Estimates for ideal, clean interfaces

| compound | theory | remark | work of separation [J/m²] |
|---|---|---|---|
| LaCuO3(10-14) [R-3c]/KF(100) [Fm-3m] stack | surrogate r2SCAN+rVV10 | this method failed a lab check: work of separation | 0.3 |
| PdP2O6(010) [Pmna]/AlSb(110) [F-43m] stack | surrogate r2SCAN+rVV10 | - | 0.89 |
| NiSi(001) [Pnma]/Ti5Se4(110) [I4/m] stack | surrogate r2SCAN+rVV10 | - | 1.31 |
| MgGeN2(100) [Pna2_1]/TlErS2(0001) [R-3m] stack | surrogate r2SCAN+rVV10 | - | 0.32 |
| Ru7B3(11-20) [P6_3mc]/RbTbSe2(10-14) [R-3m] stack | surrogate r2SCAN+rVV10 | this method failed a lab check: work of separation | 1.56 |
| Nb2GaC(0001) [P6_3/mmc]/RbO(011) [Immm] stack | surrogate r2SCAN+rVV10 | this method failed a lab check: work of separation | 0.49 |
| Mg(10-10) [P6_3/mmc]/Ta2Si(101) [I4/mcm] stack | surrogate r2SCAN+rVV10 | - | 2.35 |
| Fm-3m PbF2(110) on Fm-3m K2Pt(110) | surrogate r2SCAN+rVV10 | - | 0.74 |
| IrO2(101) [P4_2/mnm]/Pt(100) [Fm-3m] stack | surrogate r2SCAN+rVV10 | - | 2.74 |
| TiN(100) [Fm-3m]/K3OI(100) [Pm-3m] stack | surrogate r2SCAN+rVV10 | this method failed a lab check: work of separation | 1.01 |
| ZrB12(100) [Fm-3m]/Ru(0001) [P6_3/mmc] stack | surrogate r2SCAN+rVV10 | - | 4.71 |
| Sb2Te(0001) [P-3m1]/AlTi4N3(0001) [P6_3/mmc] stack | surrogate r2SCAN+rVV10 | - | 2.57 |
| CaCN2(01-12) [R-3m]/SnWO4(010) [Pnna] stack | surrogate r2SCAN+rVV10 | - | 0.29 |
| R-3m Y2C(0001) on P-31m CdAs2O6(10-11) | surrogate r2SCAN+rVV10 | this method failed a lab check: work of separation | 4.56 |
| YSi2(101) [I4_1/amd]/Pt(100) [Fm-3m] stack | surrogate r2SCAN+rVV10 | - | 4.76 |
| Nb2C(011) [Pnma]/Sb2S3(100) [Pnma] stack | surrogate r2SCAN+rVV10 | this method failed a lab check: work of separation | 2.3 |